Estimates for ideal, clean interfaces

Q: What does surrogate r2SCAN+rVV10 give for tetragonal Cu₂ZnGeS₄(001) covered by tetragonal Zr₂Si(101) (remark: this method failed a lab check: work of separation)?
A: The work of interfacial separation is 2.18 J/m².

Task: estimate the surrogate r2SCAN+rVV10 result for cubic ZrIr₃(100) covered by monoclinic CoGe(100).
Answer: work of interfacial separation 3.95 J/m²

Q: What does surrogate r2SCAN+rVV10 give for L12 PaIr₃(100) covered by fcc Cu(100)?
A: The work of interfacial separation is 4.13 J/m².

Q: What does surrogate r2SCAN+rVV10 give for tetragonal ZnGa₂Se₄(100) covered by MAX-phase Ti₂GaN(0001) (remark: this method failed a lab check: work of separation)?
A: The work of interfacial separation is 2.29 J/m².

Q: What does surrogate r2SCAN+rVV10 give for tetragonal AlInAs₂(100) [zincblende (110)] covered by orthorhombic Sc₂Te₃(001)?
A: The work of interfacial separation is 1.1 J/m².

Q: What does surrogate r2SCAN+rVV10 give for YSi(111) covered by Os(0001) (remark: this method has passed no lab check, and failed one on pairs that react)?
A: The work of separation (WoS) is 3.68 J/m².

Task: estimate the surrogate r2SCAN+rVV10 result for cubic AuZn(100) covered by α-Co₂Si(001).
Answer: work of interfacial separation 2.91 J/m²

Task: estimate the surrogate r2SCAN+rVV10 result for γ-Ni(100) covered by rutile-type IrO₂(110).
Answer: work of interfacial separation 2.94 J/m²

Q: What does surrogate r2SCAN+rVV10 give for tetragonal NbAs(101) covered by hexagonal TaB₂(10-11)?
A: The work of interfacial separation is 2.35 J/m².

Task: estimate the surrogate r2SCAN+rVV10 result for tetragonal zirconia-structured HfO₂(001) covered by Ga(010) (remark: this method failed a lab check: a work of adhesion's change between two substrates).
Answer: work of separation (WoS) 0.9 J/m²

Task: estimate the surrogate r2SCAN+rVV10 result for cubic AlP(111)B covered by hexagonal AuSn(0001) (remark: this method failed a lab check: work of separation).
Answer: work of interfacial separation 1.67 J/m²

Q: What does surrogate r2SCAN+rVV10 give for trigonal SnS₂(0001) covered by cubic HfC(100) (remark: this method failed a lab check: work of separation)?
A: The work of interfacial separation is 0.82 J/m².

Q: What does surrogate r2SCAN+rVV10 give for rutile-type IrO₂(110) covered by hexagonal Nd(0001)?
A: The work of interfacial separation is 5.2 J/m².

Q: What does surrogate r2SCAN+rVV10 give for cubic VN(100) covered by orthorhombic Cu₂SnTe₃(010)?
A: The work of interfacial separation is 0.6 J/m².

Task: estimate the surrogate r2SCAN+rVV10 result for Fm-3m Ca(111) on P-3m1 CaI2(0001) (remark: this method failed a lab check: work of separation).
Answer: work of interfacial separation 0.19 J/m²

Task: estimate the surrogate r2SCAN+rVV10 result for cubic BaSnO₃(100) covered by tetragonal ZrAl₃(001) (remark: this method failed a lab check: work of separation).
Answer: work of interfacial separation 2.97 J/m²

Q: What does surrogate r2SCAN+rVV10 give for hexagonal GaS(0001) covered by L12-ordered CuAu₃(111) (remark: this method failed a lab check: work of separation)?
A: The work of interfacial separation is 0.39 J/m².

Q: What does surrogate r2SCAN+rVV10 give for MgB₂(10−11) covered by Rh(111) (remark: this method has passed no lab check, and failed one on pairs that react)?
A: The work of separation (WoS) is 4.2 J/m².

Q: What does surrogate r2SCAN+rVV10 give for γ-Ni(100) covered by orthorhombic Fe₃Al₂Si₄(021)?
A: The work of interfacial separation is 5.2 J/m².

Task: estimate the surrogate r2SCAN+rVV10 result for orthorhombic Sr₂Nb₂O₇(010) covered by yellow TlI(111).
Answer: work of interfacial separation 0.33 J/m²

Task: estimate the surrogate r2SCAN+rVV10 result for full-Heusler Co₂MnAl(111) covered by cubic Fe(110).
Answer: work of interfacial separation 5.01 J/m²

Q: What does surrogate r2SCAN+rVV10 give for P-1 CaGe2O5(010) on P63mc CdS(10-10)?
A: The work of interfacial separation is 0.75 J/m².

Q: What does surrogate r2SCAN+rVV10 give for orthorhombic PtSi(100) covered by cubic V₃Sb(111)?
A: The work of interfacial separation is 4.3 J/m².

Task: estimate the surrogate r2SCAN+rVV10 result for trigonal CaI₂(0001) covered by cubic YP(100) (remark: this method failed a lab check: work of separation).
Answer: work of interfacial separation 0.26 J/m²

Task: estimate the surrogate r2SCAN+rVV10 result for MgGa₂O₄(001) covered by Ti(0001) (remark: this method failed a lab check: a work of adhesion's change between two substrates).
Answer: work of separation (WoS) 2.59 J/m²

Q: What does surrogate r2SCAN+rVV10 give for Pm-3m TiRe(100) on I4/mcm CuAl2(101)?
A: The work of interfacial separation is 4.56 J/m².

Task: estimate the surrogate r2SCAN+rVV10 result for orthorhombic AuSn₄(110) covered by hexagonal NbN(10-10).
Answer: work of interfacial separation 1.16 J/m²

Q: What does surrogate r2SCAN+rVV10 give for cubic CsPbBr₃(100) covered by TaN(11-20) [P-62m] (remark: this method failed a lab check: work of separation)?
A: The work of interfacial separation is 0.48 J/m².

Q: What does surrogate r2SCAN+rVV10 give for R32 Ni3S2(21-31) on I4/mmm Gd2BiO2(103)?
A: The work of interfacial separation is 1.45 J/m².

Task: estimate the surrogate r2SCAN+rVV10 result for Pm-3m MgAg(110) on I41/amd Mo2N(100).
Answer: work of interfacial separation 2.22 J/m²

Q: What does surrogate r2SCAN+rVV10 give for face-centered cubic Au(100) covered by cubic Laves phase LuIr₂(111)?
A: The work of interfacial separation is 3.44 J/m².

Task: estimate the surrogate r2SCAN+rVV10 result for Fm-3m Pb(100) on C2/m Hf2Te(100).
Answer: work of interfacial separation 1.24 J/m²